compound & space group & system & method & result \\
\hline
AlCoIrMg(110) surface & F-43m, no. 216 & - & ML-DFT (r2SCAN) & electron work function 4.42 eV \\
Cu6MnTe5 & Cmmm, no. 65 & - & ML-DFT (r2SCAN) & Drude plasma frequency 2.96 eV \\
Cr6NbV5 & Immm, no. 71 & - & ML-DFT (r2SCAN) & Drude plasma frequency 5.23 eV \\
SmPd2Ge & Pnma & Pd and Ge on each other's sites, charge: 0 & ML-DFT (r2SCAN) & ΔE for site exchange of a nearby atom pair 1.42 eV \\
Lu3Mg4 & P6_3/m, no. 176 & - & ML-DFT (r2SCAN) & Drude plasma frequency 2.96 eV \\
Al11CaPt & C2/m, no. 12 & - & ML-DFT (r2SCAN) & predicted energy band gap 0.00 eV \\
Fm-3m KCl(100) covered by Pnna GeAsSe(001) & - & - & ML-r2SCAN+rVV10 with HSE06 band edges & valence band discontinuity ΔEv (positive if higher in the film) 1.32 eV \\
Al2CS(10-14) surface & R-3m, no. 166 & - & ML-DFT (r2SCAN) & E_vac − E_VBM 5.28 eV \\